Machine-learning estimates, not calculations

formula  symmetry  case  theory  remark  result
HfSiO4  I41/amd  single Be atom replacing Si paired with P occupying one O site at nearest-neighbour distance  surrogate HSE06  shallow levels aren't counted  thermodynamic charge transition level (+3/+1) from the valence band 2.23 eV
Ga2O3  C2/m  phosphorus migration by the interstitial mechanism, β-phase, charge -1  estimated HSE06  -  energy barrier for diffusion (excluding formation) 0.95 eV